compound, functional, remark, n-type Schottky barrier [eV]
MgY contact to H-terminated diamond(001), ML-r2SCAN with HSE06 band edges, this method failed a lab check, 4.24
RuB2 on ZnS(110), ML-r2SCAN with HSE06 band edges, this method failed a lab check, 1.32
HfRh3 contact to Cd2SeTe(001), ML-r2SCAN with HSE06 band edges, this method failed a lab check, 0.08
HfGa3 contact to SiGe(110), ML-r2SCAN with HSE06 band edges, this method failed a lab check, 0.64